Estimates, from a fitted model

For each compound: ML-estimated compression modulus [GPa]; ML-estimated Debye θ [K]; ML-estimated shear modulus [GPa]
Rb2VBiMoO8 | 34, 234, 16.7
CeV2 | 74, 184, 19.3
RhSF | 68, 306, 35.6
BPd | 210, 374, 72
K2Cd(BrO3)4 | 22, 234, 12.9
Pd2SiN4 | 110, 392, 49.2
Sb4S3 | 35, 204, 18.4
Na2Nd4S2O5 | 80, 345, 43.7
CaGeSn | 46, 262, 26.9
IrC | 310, 356, 137
TiGeW | 190, 403, 105
HfO | 230, 419, 132
RbBiP2O7 | 43, 320, 28.0
Na3Al4N3Cl6 | 33, 336, 18.0
Sr3Sb2 | 35, 198, 19.1
Ba0.92Ni4Sb6.1Sn5.9 | 90, 268, 45.0
Sr(HS)2 | 21, 236, 10.6
Ce2AgIr4Au9 | 160, 190, 44.1
In12S | 38, 126, 9.7
HoP3 | 80, 344, 46.7
Nb0.31Ti0.69S2 | 50, 316, 28.7
Ca2YTaO6 | 150, 494, 83
KIn(SiO3)2 | 90, 505, 50.1
Co5Sc | 150, 414, 66
Na2RhO3 [C2/m] | 90, 423, 43.0
Al0.8V0.528Co6.32W0.352 | 200, 442, 86
Pd2W3N | 350, 360, 129
K4Ca3Ge8O21 | 61, 391, 31.0
SbS | 27, 202, 15.5
Ir4Si5 | 220, 337, 92
KNi2S2.91O0.09 | 34, 248, 16.4
Re7B2.88Ge0.12 | 380, 400, 166